Approximate values: calculated results with some random noise added.

The entry for a complex of a native O interstitial and a native O interstitial in c-indium oxide records the approximate PBE0 binding energy of the complex (energy cost of separating the pair) for (O(i)–O(i))^{2-} formed from O(i)^{2-} + O(i)^{0} as about 0.29 eV.
As for a complex of an As vacancy defect and As-site S in zinc-blende gallium arsenide (F-43m) (remark: S_As–v_As(-1) can rearrange into a lower defect; the host may rearrange around S_As–v_As(-1); S_As–v_As can rearrange into a lower defect; v_As can rearrange into a lower defect), the binding energy of the complex (energy cost of separating the pair) for (S(As)–Vac(As))^{-} formed from S(As)^{+} + Vac(As)^{-} + e⁻ with approximate HSE06 hybrid DFT comes out at about 0.9 eV.
Approximate HSE06 hybrid DFT | a complex of Hf-site Sr and Hf-site Si in HfO2 (hafnium oxide) (Pca2_1) | binding energy of the complex (energy cost of separating the pair) for Fermi level in the middle of the gap | about 0.46 eV
In the approximate PBE0 description of a complex of an O vacancy defect and O-site C in HfO2 (hafnium oxide) (Pca2_1) (remark: the host may rearrange around C_O–v_O(+6); C_O–v_O(+6) may not be converged; the host may rearrange around C_O(+4)), the binding energy of the complex (energy cost of separating the pair) for (C(O)–Vac(O))^{6+} formed from C(O)^{4+} + Vac(O)^{2+} is about -0.6 eV.
Approximate PBE0 puts the binding energy of the complex (energy cost of separating the pair) for (Li(Mg)–Ti(Mg))^{+} formed from Li(Mg)^{-} + Ti(Mg)^{2+} for a complex of Mg-site Ti and Mg-site Li in B1 magnesium oxide at 0.75 eV.
